Surrogate-model predictions

Compound & Space group & System & Functional & Result \\
\hline
ZnSe & F-43m & +2 state of Mo_i, zinc-blende & estimated HSE06 & migration energy 1.16 eV \\
InGaAs2 & - & Y interstitial in charge state +3, ordered zinc-blende & ML-estimated r2SCAN & migration barrier 1.29 eV \\